Calculated results with some random noise added

crystal, symmetry, system, theory, remark, result
rutile stannic oxide, -, gallium-vacancy pair (Ga_Sn–Vac_O), approximate hybrid DFT (HSE06), -, E_bind for neutral defects (positive = bound) 2.59 eV
2H-MoS2, P63/mmc, O on S's site next to Ta on Mo's site, approximate hybrid DFT (HSE06), -, E_bind for neutral defects (positive = bound) 0.15 eV
α-quartz silicon dioxide, P3221, tin-vacancy pair (Sn_Si–Vac_Si), approximate hybrid DFT (HSE06), Sn_Si–v_Si(0) may not be converged; Sn_Si–v_Si can rearrange into a lower defect, E_bind for Sn_Si⁰ + Vac_Si⁰ -> (Sn_Si–Vac_Si)⁰ (positive = bound) 2.02 eV
zinc-blende gallium(III) arsenide, -, tin-tin pair (Sn_Ga–Sn_Ga), approximate hybrid DFT (HSE06), -, E_bind for neutral defects (positive = bound) -0.61 eV
θ-Al2O3, C2/m, N on O's site next to Si on Al's site, approximate hybrid DFT (HSE06), -, E_bind for N_O¹⁺ + Si_Al¹⁺ -> (N_O–Si_Al)²⁺ (positive = bound) -0.73 eV
4H-SiC, P63mc, Cl on C's site next to P on C's site, approximate hybrid DFT (HSE06), -, E_bind for Cl_C¹⁻ + P_C¹⁺ + e⁻ -> (Cl_C–P_C)¹⁻ (positive = bound) 0.58 eV
hexagonal boron nitride, -, vacancy-vacancy pair (Vac_B–Vac_N), approximate hybrid DFT (HSE06), v_B can rearrange into a lower defect, E_bind for Vac_B¹⁻ + Vac_N¹⁺ -> (Vac_B–Vac_N)⁰ (positive = bound) 4.58 eV
Si2N2O, Cmc21, Al on Si's site next to O on N's site, approximate hybrid DFT (HSE06), -, E_bind for Al_Si¹⁻ + O_N¹⁺ -> (Al_Si–O_N)⁰ (positive = bound) 1.78 eV
MgO, Fm-3m, B on Mg's site next to Li on Mg's site, approximate hybrid DFT (HSE06), -, E_bind for B_Mg¹⁺ + Li_Mg¹⁻ -> (B_Mg–Li_Mg)⁰ (positive = bound) 0.65 eV
monoclinic hafnium dioxide, -, zirconium-vacancy pair (Zr_Hf–Vac_Hf), approximate hybrid DFT (HSE06), Zr_Hf–v_Hf(-4) may not be converged; v_Hf(-4) may not be converged, E_bind for Zr_Hf⁰ + Vac_Hf⁴⁻ -> (Zr_Hf–Vac_Hf)⁴⁻ (positive = bound) -0.03 eV
beta-Si3N4, P63/m, O on N's site next to interstitial O, approximate hybrid DFT (HSE06), the host may rearrange around O_N(-1); the host may rearrange around O_i(-2), E_bind for O_N¹⁻ + O_i²⁻ -> (O_N–O_i)³⁻ (positive = bound) 0.4 eV
wurtzite gallium(III) nitride, P63mc, beryllium-silicon pair (Be_Ga–Si_Ga), approximate hybrid DFT (HSE06), -, E_bind for Be_Ga¹⁻ + Si_Ga¹⁺ -> (Be_Ga–Si_Ga)⁰ (positive = bound) 0.21 eV